GdScO3 (space group Pnma), (210) surface / ML-r²SCAN+D4 / ionization energy 6.26 eV
TiFeIr₂ (space group P4/mmm), (112) surface plane / ML-r2SCAN / surface energy per unit area 2.46 J m⁻²
Hf₂Ge₁₉H₁₉ClO₉ (space group P2₁) / ML-r²SCAN+rVV10 / hole eff. mass 1.75 m_e
a-GaBiTe (atomic ratio Ga:Bi:Te = 23:4:73) / ML-r²SCAN+rVV10 (remark: a learned potential made the glass) / density 5.55 g/cm3
TlNd3Te2 (space group Pnma) / ML-r2SCAN / shear elastic modulus 29.6 GPa
monolayer MoSSe (S side down) on PdTe2 / ML-r²SCAN+rVV10 / unrelaxed work of adhesion 0.29 J m⁻²
AlGaPdO5 (space group P-4n2) / ML-HSE06 / electronic part of the relative permittivity (ε_el) 5.14
Cu6Be2Si3 (space group Ibam), neutral Be vacancy, Be-rich / ML-r2SCAN / formation enthalpy 0.15 eV
amorphous Ni86Hf8Ba6 oxide / ML-r²SCAN with HSE06's shift (remark: a learned potential made the glass; this method failed a lab check) / predicted Tauc band gap 4.03 eV
monolayer arsenene on NiSi2(111) / ML-r²SCAN+rVV10 / unrelaxed work of adhesion 0.73 J m⁻²
a-Ta₁₈.₁Al₈.₉Ba₇.₂O₆₅.₈ / ML-r²SCAN with HSE06's shift (remark: a learned potential made the glass; this method failed a lab check) / predicted Tauc band gap 5.01 eV
RhSbP (space group P4̄m2) / ML-r²SCAN, quasi-harmonic to first order / r2SCAN-calculated average linear thermal expansivity at room temperature 6.9 ppm/K
MgAl₄Ni₂AsRuO₁₄ (space group P1) / ML-r²SCAN+U / bulk modulus B 205 GPa
InAlP (In fraction 0.25)/In₀.₀₆₂₅Ga₀.₉₃₇₅As₀.₈₇₅P₀.₁₂₅ heterojunction (substrate: InP(001)) / ML-HSE06+SOC (remark: this method failed a lab check) / ΔE_c (In₀.₀₆₂₅Ga₀.₉₃₇₅As₀.₈₇₅P₀.₁₂₅ relative to In₀.₂₅Al₀.₇₅P) -0.22 eV
crystalline AlTc on amorphous SiO2 / ML-r2SCAN (remark: a learned potential made the glass; this method failed a lab check) / gate electrode EWF 4.26 eV
K2HgO2 (space group I4/mmm), C on O's site / ML-r²SCAN with HSE06 band edges (remark: further charges may be stable) / (0/−) charge transition level above the VBM 3.10 eV
a-GeSbS (atomic ratio Ge:Sb:S = 22:10:68) / an ML model of a learned potential / density 2.79 g/cm3
Pb₂ZrTiO₆(110) [perovskite (100)] with a LuN(100) overlayer / ML-r²SCAN+rVV10 (remark: this method failed a lab check) / work of separation 1.91 J m⁻²
WN–AlGaAs₂(110) interface / ML-r2SCAN / interface energy -1.12 J m⁻²
BiNbO₄(010) with a SrZn₂As₂(0001) overlayer / ML-r²SCAN+rVV10 (remark: this method failed a lab check) / work of separation 0.63 J m⁻²
crystalline TaZrTl₂/HfO₂, interfacial oxygen 2 nm⁻² / ML-r2SCAN (remark: a learned potential made the glass) / unrelaxed W_sep 2.82 J m⁻²
RbF(100) on top of Cu₂HgSiS₄(110) / ML-r²SCAN+rVV10 with HSE06 band edges / ΔE_v (RbF relative to Cu₂HgSiS₄) -3.09 eV
ordered In₀.₂Ga₀.₈As₀.₈P₀.₂ (space group R3m), (112̄0) surface plane, from the bulk band edges / ML-r²SCAN+rVV10 / ionization energy 5.02 eV
ZnBe₄Te₅ (space group P2₁) / ML-r²SCAN+rVV10 / heat of formation -0.46 eV per atom